Machine-learning estimates, not calculations

According to ML-predicted r²SCAN+rVV10, the bcc Ta(110)/orthorhombic BaCl2(001) interface (remark: this method failed a lab check: work of separation) has an ideal work of separation (W_sep) of 0.7 J/m².
According to ML-predicted r²SCAN+rVV10, R-3m PtCoO2(01-12) on I4/mcm RbN3(101) (remark: this method failed a lab check: work of separation) has an ideal work of separation (W_sep) of 0.6 J/m².
At the ML-predicted r²SCAN+rVV10 level, the L12 VIr3(110)/rhombohedral NaScO2(0001) interface (remark: this method failed a lab check: work of separation) shows an ideal work of separation (W_sep) of 0.8 J/m².
At the ML-predicted r²SCAN+rVV10 level, the orthorhombic Pd3S(001)/cubic Cu3Au(111) interface shows an ideal work of separation (W_sep) of 2.3 J/m².